crystal & space group & system & theory & remark & result \\
\hline
SrCd4S5 & R3m, no. 160 & (11-20) slab & ML-r²SCAN+rVV10 & - & ionisation energy 5.75 eV \\
amorphous As14Ge17Te69 & - & - & ML-r²SCAN+D3 & a learned potential made the glass & predicted Eg (without band tails) 0.96 eV \\